Compound & Functional & Remark & Valence band lineup (In₀.₂₅Al₀.₇₅As₀.₅P₀.₅ measured from GaAs₀.₅₆₂₅P₀.₄₃₇₅) [eV] \\
\hline
In₀.₂₅Al₀.₇₅As₀.₅P₀.₅/GaAs₀.₅₆₂₅P₀.₄₃₇₅ heterostructure, (110) orientation, at the in-plane lattice constant of AlAs₀.₄₃₇₅P₀.₅₆₂₅ & ML-HSE06 + spin-orbit coupling & this method failed a lab check & -0.32 \\